Estimates for ideal, clean interfaces

We ran estimated r²SCAN+rVV10 on a ScPt3(110)/ScAl3(110) stack and found that its separation work is 5.57 J/m². We ran estimated r²SCAN+rVV10 on a Zr2Ni(110)/TiRe(111) stack and found that its separation work is 5.1 J/m². When a Dy2O3(110)/rhombohedral LaAlO3(10-14) stack is calculated with estimated r²SCAN+rVV10, the separation work is 2.18 J/m². When Pm-3m HoRh(110) on Pna21 BiInO3(100) is calculated with estimated r²SCAN+rVV10 (remark: this method failed a lab check: work of separation), the separation work is 2.82 J/m². We ran estimated r²SCAN+rVV10 on an AgScO2(01-12)/KBr(110) stack and found that its separation work is 0.73 J/m². We ran estimated r²SCAN+rVV10 on a Nb2C(201)/NiGe(001) stack and found that its separation work is 3.41 J/m². When a RhSi(110)/AlP(110) stack is calculated with estimated r²SCAN+rVV10 (remark: this method failed a lab check: work of separation), the separation work is 1.52 J/m². When P-31m Ta2N(11-2-1) on P42/mnm ZnF2(101) is calculated with estimated r²SCAN+rVV10 (remark: this method failed a lab check: work of separation), the separation work is 1.83 J/m². When a FePt(001)/TiO2(101) [I4_1/amd] stack is calculated with estimated r²SCAN+rVV10 (remark: this method failed a lab check: work of separation), the separation work is 1.8 J/m². We ran estimated r²SCAN+rVV10 on a TiC(100)/MnBi(10-10) stack and found that its separation work is 1.17 J/m². We ran estimated r²SCAN+rVV10 on a cubic La(111)/ZrSiO4(100) stack (remark: this method failed a lab check: work of separation) and found that its separation work is 1.65 J/m². When an In(001)/Rh(100) stack is calculated with estimated r²SCAN+rVV10, the separation work is 3.4 J/m². We ran estimated r²SCAN+rVV10 on a RuAl(110)/Ba3MgNb2O9(11-20) stack (remark: this method failed a lab check: work of separation) and found that its separation work is 1.31 J/m². When an Ir(111)/BaTe3(101) stack is calculated with estimated r²SCAN+rVV10 (remark: this method failed a lab check: work of separation), the separation work is 1.88 J/m². When a ZnGa2O4(100)/ZnIn2Se4(100) stack is calculated with estimated r²SCAN+rVV10, the separation work is 0.93 J/m². When I41/amd Mo2N(001) on Immm CsS(011) is calculated with estimated r²SCAN+rVV10 (remark: this method failed a lab check: work of separation), the separation work is 1.22 J/m².